Output of a DFT surrogate:

Formula & Method & Remark & Result \\
\hline
a-Al$_{0.7}$P$_{0.3}$O$_{1.31}$N$_{0.33}$ on 4H-SiC & ML-r2SCAN with hybrid band edges & a learned potential made the glass; this method failed a lab check & barrier height for electrons going from 4H-SiC to Al$_{0.7}$P$_{0.3}$O$_{1.31}$N$_{0.33}$ 1.74 eV \\
a-Po$_{0.8}$Nb$_{0.2}$O$_{2.1}$ on GaN & ML-r2SCAN with hybrid band edges & a learned potential made the glass; this method failed a lab check & barrier height for electrons going from GaN to Po$_{0.8}$Nb$_{0.2}$O$_{2.1}$ 0.51 eV \\
a-Y$_{0.6}$B$_{0.4}$O$_{1.5}$ on monolayer MoS$_2$ & ML-r2SCAN with hybrid band edges & a learned potential made the glass; this method failed a lab check & barrier height for electrons going from MoS$_2$ to Y$_{0.6}$B$_{0.4}$O$_{1.5}$ 3.43 eV \\
a-SiZnO$_3$ on 4H-SiC & ML-r2SCAN with hybrid band edges & a learned potential made the glass; this method failed a lab check & barrier height for electrons going from 4H-SiC to SiZnO$_3$ 0.48 eV \\
a-Ga$_{0.7}$Hf$_{0.3}$O$_{1.65}$ on monolayer MoS$_2$ & ML-r2SCAN with hybrid band edges & a learned potential made the glass; this method failed a lab check & barrier height for electrons going from MoS$_2$ to Ga$_{0.7}$Hf$_{0.3}$O$_{1.65}$ 0.93 eV \\
amorphous Ti0.9Sc0.1O1.95 on monolayer WS2 & ML-r2SCAN with hybrid band edges & a learned potential made the glass; this method failed a lab check & barrier height for electrons going from WS$_2$ to Ti$_{0.9}$Sc$_{0.1}$O$_{1.95}$ 0.11 eV \\
a-Hf$_{0.6}$Ga$_{0.4}$O$_{1.1}$N$_{0.47}$ on GaN & ML-r2SCAN with hybrid band edges & a learned potential made the glass; this method failed a lab check & barrier height for electrons going from GaN to Hf$_{0.6}$Ga$_{0.4}$O$_{1.1}$N$_{0.47}$ 1.08 eV \\
amorphous Si0.5Ta0.5O1.93N0.21 on monolayer MoS2 & ML-r2SCAN with hybrid band edges & a learned potential made the glass; this method failed a lab check & barrier height for electrons going from MoS$_2$ to Si$_{0.5}$Ta$_{0.5}$O$_{1.93}$N$_{0.21}$ 1.35 eV \\
amorphous Pb0.8Ti0.2O2 on monolayer MoTe2 & ML-r2SCAN with hybrid band edges & a learned potential made the glass; this method failed a lab check & barrier height for electrons going from MoTe$_2$ to Pb$_{0.8}$Ti$_{0.2}$O$_2$ 0.68 eV \\
a-Al$_{0.7}$Ca$_{0.3}$O$_{1.35}$ on monolayer WS$_2$ & ML-r2SCAN with hybrid band edges & a learned potential made the glass; this method failed a lab check & barrier height for electrons going from WS$_2$ to Al$_{0.7}$Ca$_{0.3}$O$_{1.35}$ 2.65 eV \\
amorphous La1O0.91N0.39 on InAlAs2 & ML-r2SCAN with hybrid band edges & a learned potential made the glass; this method failed a lab check & barrier height for electrons going from InAlAs$_2$ to La$_1$O$_{0.91}$N$_{0.39}$ 0.86 eV \\
a-Be$_{0.9}$Ba$_{0.1}$O$_{0.86}$N$_{0.1}$ on GaN & ML-r2SCAN with hybrid band edges & a learned potential made the glass; this method failed a lab check & barrier height for electrons going from GaN to Be$_{0.9}$Ba$_{0.1}$O$_{0.86}$N$_{0.1}$ 2.47 eV \\
amorphous Ge0.8Sc0.2S1.9 on 4H-SiC & ML-r2SCAN with hybrid band edges & a learned potential made the glass; this method failed a lab check & barrier height for electrons going from 4H-SiC to Ge$_{0.8}$Sc$_{0.2}$S$_{1.9}$ 0.86 eV \\
a-Ga$_{0.7}$La$_{0.3}$O$_{1.5}$ on GaN & ML-r2SCAN with hybrid band edges & a learned potential made the glass; this method failed a lab check & barrier height for electrons going from GaN to Ga$_{0.7}$La$_{0.3}$O$_{1.5}$ 0.96 eV \\
amorphous Sn0.8Mg0.2O1.8 on Si & ML-r2SCAN with hybrid band edges & a learned potential made the glass; this method failed a lab check & barrier height for electrons going from Si to Sn$_{0.8}$Mg$_{0.2}$O$_{1.8}$ -1.15 eV \\
a-Si$_{0.6}$Sr$_{0.4}$O$_{1.6}$ on 4H-SiC & ML-r2SCAN with hybrid band edges & a learned potential made the glass; this method failed a lab check & barrier height for electrons going from 4H-SiC to Si$_{0.6}$Sr$_{0.4}$O$_{1.6}$ 1.79 eV \\
a-Ta$_{0.8}$Sn$_{0.2}$O$_{2.4}$ on GaN & ML-r2SCAN with hybrid band edges & a learned potential made the glass; this method failed a lab check & barrier height for electrons going from GaN to Ta$_{0.8}$Sn$_{0.2}$O$_{2.4}$ 0.99 eV \\
a-Ga$_{0.7}$Ca$_{0.3}$O$_{1.16}$N$_{0.13}$ on GaN & ML-r2SCAN with hybrid band edges & a learned potential made the glass; this method failed a lab check & barrier height for electrons going from GaN to Ga$_{0.7}$Ca$_{0.3}$O$_{1.16}$N$_{0.13}$ 0.62 eV \\
amorphous Sc2Ca2O7 on GaN & ML-r2SCAN with hybrid band edges & a learned potential made the glass; this method failed a lab check & barrier height for electrons going from GaN to Sc$_2$Ca$_2$O$_7$ 1.89 eV \\
a-Sc$_{0.7}$Si$_{0.3}$ON$_{0.43}$ on 4H-SiC & ML-r2SCAN with hybrid band edges & a learned potential made the glass; this method failed a lab check & barrier height for electrons going from 4H-SiC to Sc$_{0.7}$Si$_{0.3}$O$_1$N$_{0.43}$ 0.85 eV \\
amorphous Lu0.8Si0.2O1.6 on GaN & ML-r2SCAN with hybrid band edges & a learned potential made the glass; this method failed a lab check & barrier height for electrons going from GaN to Lu$_{0.8}$Si$_{0.2}$O$_{1.6}$ 1.96 eV \\
amorphous La0.8Tm0.2O1.5 on monolayer MoSe2 & ML-r2SCAN with hybrid band edges & a learned potential made the glass; this method failed a lab check; 4f levels left out & barrier height for electrons going from MoSe$_2$ to La$_{0.8}$Tm$_{0.2}$O$_{1.5}$ 3.37 eV \\
a-Ta$_{0.7}$Ca$_{0.3}$O$_{2.05}$ on 4H-SiC & ML-r2SCAN with hybrid band edges & a learned potential made the glass; this method failed a lab check & barrier height for electrons going from 4H-SiC to Ta$_{0.7}$Ca$_{0.3}$O$_{2.05}$ 0.35 eV \\
a-BO$_{1.29}$N$_{0.14}$ on InAlAs$_2$ & ML-r2SCAN with hybrid band edges & a learned potential made the glass; this method failed a lab check & barrier height for electrons going from InAlAs$_2$ to B$_1$O$_{1.29}$N$_{0.14}$ 3.75 eV \\